Estimated by a model fitted to DFT

When Pm-3m VIr3(110) on P42/mnm RuO2(100) is calculated with ML-estimated r2SCAN+rVV10, the separation work is 3.5 J m-2.
We ran ML-estimated r2SCAN+rVV10 on fcc Cu (111) deposited on cubic CdF2 (110) (remark: this method failed a lab check: work of separation) and found that its separation work is 1 J m-2.
When α-Ti3AlC2 (0001) deposited on orthorhombic RuGa2 (001) is calculated with ML-estimated r2SCAN+rVV10 (remark: this method failed a lab check: work of separation), the separation work is 4.4 J m-2.
We ran ML-estimated r2SCAN+rVV10 on Pm-3m TbMg(100) on F-43m NiMnSb(100) and found that its separation work is 3.2 J m-2.
When orthorhombic Pt2Ge3 (001) deposited on cubic GaAs (110) is calculated with ML-estimated r2SCAN+rVV10 (remark: this method failed a lab check: work of separation), the separation work is 1.3 J m-2.
We ran ML-estimated r2SCAN+rVV10 on I41/amd TiO2(112) on P-43m Cu3TaSe4(100) and found that its separation work is 0.4 J m-2.
We ran ML-estimated r2SCAN+rVV10 on orthorhombic Y3Ge4 (001) deposited on tetragonal SnO2 (100) (remark: this method failed a lab check: work of separation) and found that its separation work is 2.3 J m-2.
We ran ML-estimated r2SCAN+rVV10 on tetragonal ZrH2 (112) deposited on face-centered cubic Au (111) and found that its separation work is 2.3 J m-2.
We ran ML-estimated r2SCAN+rVV10 on F-43m YNiSb(110) on P-4m2 HgCdTe2(112) [zincblende (110)] and found that its separation work is 1.7 J m-2.
When orthorhombic Zr3AlN (001) deposited on rhombohedral AgScO2 (0001) is calculated with ML-estimated r2SCAN+rVV10 (remark: this method failed a lab check: work of separation), the separation work is 2.5 J m-2.
When monoclinic Co2Al9 (001) deposited on cubic CoO (100) is calculated with ML-estimated r2SCAN+rVV10 (remark: this method failed a lab check: work of separation), the separation work is 1.5 J m-2.
When cubic CdSe (111)A deposited on hexagonal MnTe (0001) is calculated with ML-estimated r2SCAN+rVV10, the separation work is 1.1 J m-2.
We ran ML-estimated r2SCAN+rVV10 on P213 CoSi(110) on Fm-3m YB12(110) and found that its separation work is 3.1 J m-2.
When R-3m CuCrO2(1-102) on Fd-3m ZnRh2O4(110) is calculated with ML-estimated r2SCAN+rVV10, the separation work is 1.6 J m-2.
We ran ML-estimated r2SCAN+rVV10 on orthorhombic Ni2Si (101) deposited on hexagonal Li3P (10-10) (remark: this method failed a lab check: work of separation) and found that its separation work is 1.6 J m-2.
We ran ML-estimated r2SCAN+rVV10 on orthorhombic SrSn (010) deposited on hexagonal Co (0001) and found that its separation work is 1.7 J m-2.